ML estimates (not calculations)

ML-r2SCAN with HSE06 band edges predicts that PtZn on 4H-SiC(0001) (remark: this method failed a lab check) has an electron barrier of 1.83 eV.
ML-r2SCAN predicts that the hexagonal Ti₇GeO₁₆ (0001) surface in P6₄22 has an ionization energy of 7.78 eV.
ML-r2SCAN+D3 gives amorphous Se-S-F-Ge (30 at.% S, 17 at.% F and 11 at.% Ge, balance Se) (remark: a learned potential made the glass) a formation energy of -0.29 eV/atom.
ML-r2SCAN predicts that tetragonal ZrRu₇ in I-4m2 has a formation energy of -0.05 eV per atom.
ML-HSE06 predicts that KRbCeF6 in P3 has an estimated band gap of 5.02 eV.
ML-r2SCAN+rVV10 predicts that the SnP₂S₆ homobilayer (remark: this method failed a lab check) has a work of separation of 0.245 J/m².
ML-r2SCAN gives orthorhombic LiBa₄Ag₃ in Pmm2 a plasma frequency of 2.77 eV.
ML-r2SCAN predicts that monoclinic TiPt₇ in C2/m has a shear modulus of 90 GPa.
ML-HSE06 predicts that orthorhombic In₂Ga₃Ag₅S₁₀ in Aea2 has an estimated band gap of 1.75 eV.
ML-r2SCAN predicts that the tetragonal BeGe₃P₂ (213) surface in I-4m2 has a surface energy of 1.14 J/m².
ML-r2SCAN gives the triclinic Ir₂AsO₅ (1-10) surface in P-1 a surface energy of 0.84 J/m².
ML-r2SCAN gives a crystalline Cd/a-ZrO₂ stack, with 4.5 O/nm² at the interface (remark: a learned potential made the glass) a unrelaxed work of separation of 3.02 J/m².
ML-r2SCAN+rVV10 predicts that monoclinic Fe₂ScSbS₅ in P2₁/m has an estimated band gap of 0.33 eV.
ML-r2SCAN gives a neutral vacant Ni site (Va_Ni) in monoclinic Ni₂HfO₄ in P2₁/c (at the Ni-rich extreme) a formation energy of 3.45 eV.
ML-r2SCAN gives triclinic K₂MgCd₂Br₈ in P-1 an electronic permittivity by r2SCAN of 3.08.
ML-r2SCAN gives a neutral vacant Ag site (Va_Ag) in orthorhombic PaNiAg₄ in Pmmn (at the Ag-rich extreme) a formation energy of 0.88 eV.